a-Te–Si–Sr–O (25.8 at.% Te, 5.5 at.% Si, 3.1 at.% Sr and 65.6 at.% O) | ML-r²SCAN+rVV10 (remark: a learned potential made the glass) | formation energy -1.5 eV/atom
a-NiSiB (atomic ratio Ni:Si:B = 56:36:8) | ML-r²SCAN (remark: a learned potential made the glass) | formation energy -0.3 eV/atom
a-HfGeS (atomic ratio Hf:Ge:S = 69:13:18) | ML-r²SCAN+rVV10 (remark: a learned potential made the glass) | formation energy -0.7 eV/atom
a-SeS (atomic ratio Se:S = 52:48) | ML-r²SCAN+rVV10 (remark: a learned potential made the glass) | formation energy 0.1 eV/atom
amorphous indium-molybdenum-silicon-phosphorus (25 at.% In, 8 at.% Mo, 7 at.% Si and 60 at.% P) | ML-r²SCAN (remark: a learned potential made the glass) | formation energy -0.2 eV/atom
a-Zr–Al–O (29.4 at.% Zr, 4.8 at.% Al and 65.9 at.% O) | ML-r²SCAN+rVV10 (remark: a learned potential made the glass) | formation energy -3.6 eV/atom
amorphous B59Si32H5N4 at 2.060 g/cm³ | ML-r²SCAN+rVV10 (remark: a learned potential made the glass) | formation energy 0.2 eV/atom
a-Ti–Nb–La–O (16.3 at.% Ti, 9 at.% Nb, 8 at.% La and 66.8 at.% O) | ML-r²SCAN+rVV10 (remark: a learned potential made the glass) | formation energy -3.3 eV/atom
FeNbMoB metallic glass (atomic ratio Fe:Nb:Mo:B = 60:10:6:24) | ML-r²SCAN (remark: a learned potential made the glass) | formation energy 0.0 eV/atom
amorphous zirconium-aluminum-sulfur (51 at.% Zr, 20 at.% Al and 29 at.% S) | ML-r²SCAN+rVV10 (remark: a learned potential made the glass) | formation energy -1.0 eV/atom
a-Hf–Al–La–O (27 at.% Hf, 5.2 at.% Al, 2.4 at.% La and 65.4 at.% O) | ML-r²SCAN+rVV10 (remark: a learned potential made the glass) | formation energy -3.7 eV/atom
a-Zr–Y–Si–O–N (22.3 at.% Zr, 8.8 at.% Y, 8.8 at.% Si, 30.1 at.% O and 30.1 at.% N) | ML-r²SCAN+rVV10 (remark: a learned potential made the glass) | formation energy -2.5 eV/atom
amorphous Ni42Zn31Sn27 oxide | ML-r²SCAN+rVV10 (remark: a learned potential made the glass) | formation energy -1.6 eV/atom
a-Hf–La–Mg–O (20.6 at.% Hf, 9.3 at.% La, 7.5 at.% Mg and 62.6 at.% O) | ML-r²SCAN+rVV10 (remark: a learned potential made the glass) | formation energy -3.6 eV/atom
a-Ga20Sn11.3In6.4O62.3 | ML-r²SCAN+rVV10 (remark: a learned potential made the glass) | formation energy -1.9 eV/atom
amorphous Zr49Ni30W15Si6 oxide | ML-r²SCAN+rVV10 (remark: a learned potential made the glass) | formation energy -2.9 eV/atom
a-Ti–Bi–Ge–O (18.3 at.% Ti, 15.8 at.% Bi, 1.8 at.% Ge and 64 at.% O) | ML-r²SCAN+rVV10 (remark: a learned potential made the glass) | formation energy -2.5 eV/atom
a-Al–Hf–Sr–O (21.2 at.% Al, 14.9 at.% Hf, 1.1 at.% Sr and 62.8 at.% O) | ML-r²SCAN+rVV10 (remark: a learned potential made the glass) | formation energy -3.5 eV/atom
amorphous Al53Si43Zr4 oxynitride with 14% N | ML-r²SCAN+rVV10 (remark: a learned potential made the glass) | formation energy -2.8 eV/atom
amorphous Cu60Sc26Hf14 oxide | ML-r²SCAN+rVV10 (remark: a learned potential made the glass) | formation energy -2.4 eV/atom
a-BCN:H (21 at.% B, 64 at.% C, 12 at.% N and 3 at.% H, 2.580 g/cm3) | ML-r²SCAN+rVV10 (remark: a learned potential made the glass) | formation energy 0.2 eV/atom
a-Zn–W–Al–In–O (18.8 at.% Zn, 10.2 at.% W, 7.2 at.% Al, 1.5 at.% In and 62.3 at.% O) | ML-r²SCAN+rVV10 (remark: a learned potential made the glass) | formation energy -2.2 eV/atom
a-GeAsTeSe (atomic ratio Ge:As:Te:Se = 20:38:26:16) | ML-r²SCAN+rVV10 (remark: a learned potential made the glass) | formation energy 0.0 eV/atom
a-Sn–Mg–Ga–O (23.5 at.% Sn, 9.7 at.% Mg, 4.1 at.% Ga and 62.8 at.% O) | ML-r²SCAN+rVV10 (remark: a learned potential made the glass) | formation energy -2.0 eV/atom
a-Ti–La–Al–O (18.8 at.% Ti, 9.1 at.% La, 8.3 at.% Al and 63.8 at.% O) | ML-r²SCAN+rVV10 (remark: a learned potential made the glass) | formation energy -3.5 eV/atom
a-Zn–Ga–Ti–O (17.4 at.% Zn, 14.1 at.% Ga, 10 at.% Ti and 58.5 at.% O) | ML-r²SCAN+rVV10 (remark: a learned potential made the glass) | formation energy -2.2 eV/atom
a-YH (atomic ratio Y:H = 79:21, 1.885 g/cm3) | ML-r²SCAN+rVV10 (remark: a learned potential made the glass) | formation energy -0.2 eV/atom
amorphous S45Sn21N18Al16 oxide | ML-r²SCAN+rVV10 (remark: a learned potential made the glass) | formation energy -2.0 eV/atom
amorphous In52Pb28Ag20 oxide | ML-r²SCAN+rVV10 (remark: a learned potential made the glass) | formation energy -1.5 eV/atom
a-La–Zr–O–N (25.3 at.% La, 20.7 at.% Zr, 3.2 at.% O and 50.8 at.% N) | ML-r²SCAN+rVV10 (remark: a learned potential made the glass) | formation energy -1.9 eV/atom
a-Hf–Sc–La–O (17.9 at.% Hf, 12.4 at.% Sc, 6.2 at.% La and 63.6 at.% O) | ML-r²SCAN+rVV10 (remark: a learned potential made the glass) | formation energy -3.8 eV/atom
amorphous Sb36Ge5S59 | ML-r²SCAN+rVV10 (remark: a learned potential made the glass) | formation energy -0.2 eV/atom